# A fitted model's guesses for possibly hypothetical materials (not calculations)

Task: estimate the ML-r2SCAN+rVV10 result for MnS(100) [Fm-3m] on top of CuGaSe2(110) [I-42d] (remark: this method failed a lab check).
Answer: work of separation W_sep 0.60 J m⁻²

Q: What does ML-r2SCAN+rVV10 give for ZrGe2(001) [Cmcm] on top of ZnGa2O4(100) [Fd-3m] (remark: this method failed a lab check)?
A: The work of separation W_sep is 2.02 J m⁻².

Q: What does ML-r2SCAN+rVV10 give for TbHg(100) [Pm-3m] on top of Cr2AlC(0001) [P6_3/mmc] (remark: this method failed a lab check)?
A: The work of separation W_sep is 3.58 J m⁻².

Task: estimate the ML-r2SCAN+rVV10 result for Pbcn BiVO4(010) on P63/mmc MoS2(0001) (remark: this method failed a lab check).
Answer: work of separation W_sep 0.29 J m⁻²

Q: What does ML-r2SCAN+rVV10 give for Pnma SrY2O4(001) on Pnma Cd2GeAs4(001) (remark: this method failed a lab check)?
A: The work of separation W_sep is 0.63 J m⁻².

Q: What does ML-r2SCAN+rVV10 give for Pmmn Cu3Al(001) on P-3m1 HfS2(0001) (remark: this method failed a lab check)?
A: The work of separation W_sep is 0.67 J m⁻².

Q: What does ML-r2SCAN+rVV10 give for Fd-3m Ge(111) on F-43m ZnS(110) (remark: this method failed a lab check)?
A: The work of separation W_sep is 1.03 J m⁻².

Q: What does ML-r2SCAN+rVV10 give for Fm-3m SrTe(100) on I4/mmm VNi3(112) (remark: this method failed a lab check)?
A: The work of separation W_sep is 1.51 J m⁻².

Task: estimate the ML-r2SCAN+rVV10 result for MoO2(100) [P4_2/mnm] on top of Ge(110) [Fd-3m] (remark: this method failed a lab check).
Answer: work of separation W_sep 1.10 J m⁻²

Q: What does ML-r2SCAN+rVV10 give for W5Si3(110) [I4/mcm] on top of W(100) [Pm-3n] (remark: this method failed a lab check)?
A: The work of separation W_sep is 5.81 J m⁻².

Q: What does ML-r2SCAN+rVV10 give for MoS2(0001) [P6_3/mmc] on top of ZrH2(101) [I4/mmm] (remark: this method failed a lab check)?
A: The work of separation W_sep is 0.81 J m⁻².

Q: What does ML-r2SCAN+rVV10 give for Ge3N4(10-10) [P31c] on top of SrPd2(110) [Fd-3m] (remark: this method failed a lab check)?
A: The work of separation W_sep is 2.77 J m⁻².

Q: What does ML-r2SCAN+rVV10 give for CaTi2O4(001) [Cmcm] on top of InGaP2(100) [P-4m2] [zincblende (110)] (remark: this method failed a lab check)?
A: The work of separation W_sep is 1.32 J m⁻².

Task: estimate the ML-r2SCAN+rVV10 result for MgSc2S4(100) [Fd-3m] on top of Al2O3(100) [C2/m] (remark: this method failed a lab check).
Answer: work of separation W_sep 0.38 J m⁻²

Q: What does ML-r2SCAN+rVV10 give for HfSiO4(110) [I4_1/amd] on top of As(0001) [R-3m] (remark: this method failed a lab check)?
A: The work of separation W_sep is 0.28 J m⁻².

Task: estimate the ML-r2SCAN+rVV10 result for SrGd2O4(100) [Pnma] on top of Ca2Ge(001) [Pnma] (remark: this method failed a lab check).
Answer: work of separation W_sep 1.16 J m⁻²